formula & space group & theory & result \\
\hline
RbXeF$_7$ & No. 198 & ML-DFT-r2SCAN & predicted energy band gap 3.52 eV \\
SrI$_2$ & No. 62 & ML-r2SCAN+rVV10 and HSE06 & electronic contribution to the dielectric constant 3.67 \\